Estimates for ideal, clean interfaces

When cubic Ca3BiN(110) on an orthorhombic KAuO2(011) substrate is calculated with estimated r2SCAN+rVV10, the work of separation is 0.94 J/m².
When hexagonal AlB2(0001) on an orthorhombic BiTaO4(100) substrate is calculated with estimated r2SCAN+rVV10 (remark: this method failed a lab check: work of separation), the work of separation is 1.83 J/m².
When the Tl(0001)–BaSO4(100) (baryte type) interface is calculated with estimated r2SCAN+rVV10 (remark: this method failed a lab check: a work of adhesion's change between two substrates), the work of separation is 0.42 J/m².
When K(110) on TiAl-ended Ti3AlN(111) (antiperovskite structure) is calculated with estimated r2SCAN+rVV10 (remark: this method has passed no lab check, and failed one on pairs that react), the work of separation is 1.02 J/m².
When TaN(10-11) [P-6m2] on a tetragonal Sr2TiO4(001) substrate is calculated with estimated r2SCAN+rVV10 (remark: this method failed a lab check: work of separation), the work of separation is 2.61 J/m².
When Pm-3m YMg(110) on Pm-3m Ti3AlC(100) is calculated with estimated r2SCAN+rVV10, the work of separation is 2.4 J/m².
When cubic CoSi(110) on a body-centered cubic Ra(110) substrate is calculated with estimated r2SCAN+rVV10, the work of separation is 2 J/m².
We ran estimated r2SCAN+rVV10 on CsCl-type TiRe(100) on a rutile-type RuO2(101) substrate and found that its work of separation is 4.42 J/m².